Calculated results with some random noise added

Crystal, Space group, Case, Method, Remark, "Eb ((F_C–V_Si)• formed from F_C• + V_Si×, > 0 is attractive) [eV]"
4H-carborundum, "P6₃mc, #186", fluorine dopant on a carbon site neighboring a vacancy on the silicon sublattice, approximate HSE06, v_Si can rearrange into a lower defect, 4.4